rhombohedral Al2O3(0001)/orthorhombic InGaN2(100) [wurtzite (11-20)] junction, fit 2 by ML-r2SCAN+rVV10 → shortest distance across 1.87 Å
Au(001) on MgF2(101) (rutile structure) by ML-r2SCAN+rVV10 (remark: this method failed a lab check) → contact angle 132 degrees